Crystal; Symmetry; Method; ρλ along the most favorable axis [×10⁻¹⁶ Ω m²]
rhombohedral CeAlCo₃Pt₈; #160; ML-r2SCAN meta-GGA; 15
hexagonal Y₃Al₃P₂; #189; ML-r2SCAN meta-GGA; 23